Neural-network predictions for known or invented materials (not first-principles results)

BL BaB₂N₂H₁₀; ML-r2SCAN+rVV10 (remark: this method failed a lab check); work of separation W_sep: 0.283 J m-2
orthorhombic La₂Ag₃Ga (Pmm2), neutral Va_La, La-rich limit; ML-r²SCAN; defect formation enthalpy ΔH_f: 2.80 eV
VTe₂/monolayer α-In₂Se₃ (octahedral In down) contact; ML-r2SCAN+rVV10; unrelaxed interfacial cleavage energy: 0.26 J m-2
Li2BaMg2Si2 (R-3m); ML-r2SCAN+rVV10; heat of formation: -0.39 eV/atom